AGS (AgGaS2) [I-42d, tetragonal], Mg_Ga defect | ML-r2SCAN with HSE06 band edges (remark: further charges may be stable) | (0/−1) thermodynamic transition level above the valence band edge 0.1 eV
Sc2U6InAg3O24 [P1], Ag vacancy | ML-r2SCAN with HSE06 band edges (remark: further charges may be stable) | (0/−1) thermodynamic transition level above the valence band edge 0.8 eV
SrCaAg2P2 [P-3m1, trigonal], Vac_Sr defect | ML-r2SCAN with HSE06 band edges (remark: further charges may be stable) | (0/−1) thermodynamic transition level above the valence band edge 0.0 eV
Hf2Pd2AlSb [I-42d], C on Sb's site | ML-DD-RSH-CAM (remark: further charges may be stable) | (0/−1) thermodynamic transition level above the valence band edge 0.1 eV
AlGaO3 [P6_3/mmc, hexagonal], N_O defect | ML-HSE06 (remark: further charges may be stable) | (0/−1) thermodynamic transition level above the valence band edge 2.4 eV
cuprite dicopper oxide, H_i defect | ML-r2SCAN with HSE06 band edges (remark: further charges may be stable) | (0/−1) thermodynamic transition level above the valence band edge 1.5 eV
C15H13NO5 [P1, triclinic], H_i defect | ML-r2SCAN with HSE06 band edges (remark: further charges may be stable) | (0/−1) thermodynamic transition level above the valence band edge 2.6 eV
CuAgP4 [P2_1/c, monoclinic], Vac_P defect | ML-HSE06 (remark: further charges may be stable) | (0/−1) thermodynamic transition level above the valence band edge 0.5 eV
Y4N2Te3 [C2/m, monoclinic], C_N defect | ML-HSE06 (remark: further charges may be stable) | (0/−1) thermodynamic transition level above the valence band edge 0.6 eV
barium hexaselenodiphosphate(IV) (Ba2P2Se6) [P2_1/c, monoclinic], N_Se defect | ML-HSE06 (remark: further charges may be stable) | (0/−1) thermodynamic transition level above the valence band edge 0.9 eV
YIn2GaS6 [C2/c, monoclinic], Vac_Ga defect | ML-DD-RSH-CAM (remark: further charges may be stable) | (0/−1) thermodynamic transition level above the valence band edge 1.6 eV
silicon mononitride (SiN) [P-3m1, trigonal], C_N defect | ML-r2SCAN with HSE06 band edges (remark: further charges may be stable) | (0/−1) thermodynamic transition level above the valence band edge 1.3 eV